Estimates, from a fitted model

For each compound: ML-estimated energy gap [eV]; ML-estimated thermal conductivity λ [W/(m K)]; ML-estimated formation enthalpy [eV/atom]; ML-estimated Debye characteristic temperature [kelvin]; ML-estimated point of fusion [K]
Al0.9In0.1As0.75Sb0.25 | 1.73 9.0 -0.46 340 1480
Cs$_{0.8}$K$_{0.2}$HgC$_3$S$_3$N$_3$ | 3.42 0.98 0.02 140 487
La$_{2.91}$Ce$_{0.09}$AsS$_5$Br$_2$ | 2.82 0.83 -1.90 240 1350
Cu$_{0.5}$Si$_{0.8}$Ge$_{0.2}$Pb$_{1.75}$S$_4$ | 1.74 0.55 -0.62 210 1088
NdFe₃CoB₂O₁₀ | 1.81 4.33 -2.30 530 1516
Ba2Al4WMoS12 | 2.05 1.10 -1.38 260 1435
MnTl$_6$Cd$_2$O$_{13}$ | 1.85 1.99 -1.08 260 1269
YbSiBiO$_5$ | 3.67 2.78 -2.85 390 1807
Cs$_2$LiLu$_{0.99}$P$_{0.01}$Cl$_6$ | 7.54 0.76 -2.47 190 1014
KHoGeS4 | 3.10 1.42 -1.46 230 1279
RuSbS | 0.95 10.4 -0.47 420 1545
AgSb$_3$SrS$_6$ | 1.56 0.62 -0.63 210 923
Y$_2$HgS$_4$ | 1.96 1.89 -1.77 230 1672
BiSbTeSe$_{0.6}$S$_{1.4}$ | 0.38 0.55 -0.26 180 894
BaAgNaGeS$_4$ | 2.65 0.72 -1.15 230 1164
Na$_6$Cd$_3$Ge$_4$TeS$_{12}$ | 2.65 0.76 -0.89 230 961
Al$_2$Li$_2$S$_6$Si | 4.43 2.65 -1.31 370 1226
Mg$_{0.1}$Al$_{1.9}$FeO$_4$ | 3.22 6.9 -2.92 700 2023
Ca$_4$SiSb$_4$ | 0.83 1.57 -0.91 250 1435
Na$_2$Si$_3$Ag$_9$BiO$_{13}$ | 2.25 0.70 -1.41 250 1068
Ca$_2$V$_3$Se$_5$O$_{18}$ | 2.56 1.69 -1.84 380 1073
Cs₀.₂Rb₀.₈LaSiS₄ | 3.91 0.94 -1.72 220 1363
Ag$_2$MnGeS$_4$ | 2.35 0.64 -0.51 230 1111
Ba$_{0.08}$Cd$_{0.92}$Se | 1.85 2.12 -0.82 180 1439
Cd$_2$SnGeAs$_4$ | 0.38 4.08 -0.13 240 955
K1.88Cu0.12SnAs2S6 | 1.72 0.97 -0.66 210 763
Tm$_2$Tl$_9$Sb$_3$O$_{12}$ | 2.16 0.94 -1.52 170 989
Si$_{0.8}$Ge$_{0.2}$O$_2$ | 7.33 4.09 -2.92 520 1355
Ba$_3$SmRhO$_6$ (R$\bar{3}$c) | 2.22 1.21 -2.78 330 1973
SiTeS (P2$_1$/c) | 2.29 3.40 -0.48 170 884
LaIr$_4$In$_2$Si$_4$ | 0.31 4.63 -0.75 320 1903
EuHfS$_3$ | 1.22 1.50 -2.09 270 1842